Machine-learning estimates for known or invented materials:

At the ML-DFT (r2SCAN) level, a (110)-oriented LaHfTaN3 surface in P2_1/m shows a vacuum work function of 2.45 eV.
According to ML-r2SCAN+rVV10 with HSE06 band edges, europium replacing calcium (Eu_Ca) in CaSe in Fm-3m (remark: further charges may be stable) has a (+/0) CTL above the VBM of 0.81 eV.
At the ML-DFT (r2SCAN) level, B-doped Pd at 900 K shows a GB segregation free energy of -0.29 eV.
According to ML-DFT (r2SCAN), In3WN5 in Pnma (remark: without LO-TO splitting) has a top zone-centre optical mode of 971 cm⁻¹.
At the ML-DFT (r2SCAN) level, LiSb(BO3)2 in P2_1/c shows an effective hole mass of 6.1 m₀.
At the ML-DFT (r2SCAN) level, a film of La3Tl on HfO2 (remark: a learned potential made the glass) shows an unrelaxed W_ad of 2.99 J m-2.
According to ML-DFT (r2SCAN), YB12 on AlAs(110) has an interfacial energy of 1.81 J m-2.
According to ML-RPBE, a (100)-oriented B1 CeAs surface has an energy of carbon adsorption with the revised Perdew–Burke–Ernzerhof (RPBE) functional of 3.80 eV.
At the ML model of a dielectric-dependent hybrid+SOC level, β-Al0.25In0.25Ga1.5O3/β-Al1.5Ga0.5O3 on β-Ga2O3(010) (remark: this method failed a lab check) shows an E_v(first layer) - E_v(second layer) of 0.14 eV.
At the ML-HSE06+SOC level, the InxAl1−xSb (x = 0.0625)–In0.3125Al0.6875As0.9375P0.0625 heterointerface on GaAs(001) (remark: this method failed a lab check) shows an E_c(second layer) - E_c(first layer) of 0.26 eV.
According to ML-hybrid DFT (HSE06), carbon replacing sulfur (C_S) in GaAg2BS3O in Pmm2 (remark: further charges may be stable) has a (0/−) CTL above the VBM of 0.73 eV.
At the ML-DFT (r2SCAN) level, a (100)-oriented MgTi2O2(PO4)2 surface in P2_1/c (from the bulk band edges) shows an ionization potential (IP) of 8.79 eV.
At the ML-r2SCAN+rVV10 level, V8ZnCuAuO17 in P4nc shows a rigidity modulus of 50 GPa.
According to ML-r2SCAN+rVV10, the Sb(0001)/PbS(110) interface (remark: this method failed a lab check) has a separation work of 0.41 J m-2.
According to ML-DFT (r2SCAN), La2MgLi4Zn3 in P-4m2 has a plasma frequency ω_p of 3.82 eV.
According to ML-r2SCAN+U, MgSc2O4 in Pbcm has a CBM effective mass of 1.15 m₀.
According to ML-RPBE, a (110)-oriented Co3FeN4 surface in I-42m has an energy of oxygen adsorption with the revised Perdew–Burke–Ernzerhof (RPBE) functional of 0.98 eV.
According to ML-DFT (r2SCAN), RhGe3Pt4 in I4/mmm has a formation energy of -0.36 eV per atom.
According to ML-hybrid DFT (HSE06), InBSe3 in P-31c has a formation energy of -0.38 eV per atom.
According to ML-r2SCAN with HSE06 band edges, Mg on In's site in InAl3P4 in P-43m (remark: further charges may be stable) has a (0/−) CTL above the VBM of 0.15 eV.
At the ML-r2SCAN+rVV10 with HSE06 band edges level, the WN(0001)/LiAlSi(110) interface (remark: this method failed a lab check) shows an n-type Schottky barrier height of 0.06 eV.
According to an ML model of a learned potential, Si–Ti–Ta–O glass (15.9 at.% Si, 10.7 at.% Ti, 5.8 at.% Ta and 67.6 at.% O) has a density ρ of 3.57 g cm⁻³.
At the ML-r2SCAN with HSE06's shift level, amorphous Ba53Ta24Al23 oxide (remark: a learned potential made the glass; this method failed a lab check) shows an estimated Tauc gap of 5.17 eV.
At the ML-r2SCAN+rVV10 level, Zn–Si–Ga–O glass (23.7 at.% Zn, 12.3 at.% Si, 6.3 at.% Ga and 57.7 at.% O) (remark: a learned potential made the glass) shows a density ρ of 4.34 g cm⁻³.
According to ML-DFT (r2SCAN), LiAs5 in Pna2_1 has a rigidity modulus of 14.5 GPa.
According to an ML model of a learned potential, amorphous Al39Ge32La29 oxide has a density ρ of 4.31 g cm⁻³.
According to ML-r2SCAN+rVV10, the CrN(100)/TmAu(110) interface, coincidence cell 4 (remark: this method failed a lab check) has a separation work of 2.19 J m-2.
According to ML-hybrid DFT (HSE06), F on S's site in B2Se2S in Cc (remark: further charges may be stable) has a (+/0) CTL above the VBM of 1.42 eV.
At the ML-DFT (r2SCAN) level, SrZnAgGeAu4 in C2/m shows a formation energy of -0.33 eV per atom.
According to ML-HSE06 with spin-orbit coupling where it matters, over all directions, ScTa3O9 in C2/c has a CBM effective mass of 1.31 m₀.
At the ML-r2SCAN+rVV10 with HSE06 band edges level, a ThS2(100)/CaO2(001) junction shows an E_v(film) - E_v(substrate) of 0.28 eV.
At the ML-r2SCAN with HSE06's shift level, Si–Al–O–N glass (28.5 at.% Si, 12.8 at.% Al, 24.1 at.% O and 34.7 at.% N) (remark: a learned potential made the glass; this method failed a lab check) shows an estimated Tauc gap of 5.01 eV.